{"formula": "TiO2(112) (I41/amd) covered by TiIr3(100)", "xc": "ML-r²SCAN+rVV10 with HSE06 band edges", "remark": "this method failed a lab check", "Schottky barrier Φn [eV]": 0.33}
{"formula": "monolayer BiOBr on Pt3Sn(111)", "xc": "ML-r²SCAN+rVV10 with HSE06 band edges", "remark": "this method failed a lab check", "Schottky barrier Φn [eV]": 0.09}
{"formula": "MgZn4Co6O16", "sg": "Cm, no. 8", "case": "(31-1)-oriented surface, from the bulk band edges", "xc": "ML-r²SCAN+U", "ionization energy [eV]": 6.26}
{"formula": "amorphous W78Y22 oxide", "xc": "ML-r²SCAN+rVV10", "remark": "a learned potential made the glass", "ΔEf [eV atom⁻¹]": -2.54}
{"formula": "bilayer of SrAgTe", "xc": "ML-r²SCAN+rVV10", "remark": "this method failed a lab check", "ideal work of separation [J/m2]": 0.335}
{"formula": "a-ZrO2 with a Bi3Mn metal gate", "xc": "ML-r2SCAN", "remark": "a learned potential made the glass; this method failed a lab check", "effective metal work function [eV]": 4.35}
{"formula": "Si15H12F2O3", "sg": "P-1, no. 2", "xc": "ML-r²SCAN+rVV10", "predicted energy gap [eV]": 2.16}
{"formula": "RaGeO3", "sg": "P-62m, no. 189", "xc": "ML-r2SCAN", "hole effective mass [m₀]": 3.6}